Predictions of a model fitted to DFT for possibly hypothetical materials:

ML-r2SCAN+U+rVV10 gives CuMnWO6 (P42nm) a lead of parallel spins over the best other order of -16 meV per magnetic atom.
ML-r2SCAN gives Y<sub>7</sub>TiRu<sub>16</sub>O<sub>48</sub> (P31m) a lead of parallel spins over the best other order of -67 meV per magnetic atom.